a-Hf0.43La0.37Sc0.2O1.27N0.3 | ML-r2SCAN+rVV10 (remark: a learned potential made the glass) | material density: 7.26 g/cm³
amorphous Ti71Te19Zr10 oxide | ML-r2SCAN+rVV10 (remark: a learned potential made the glass) | material density: 4.44 g/cm³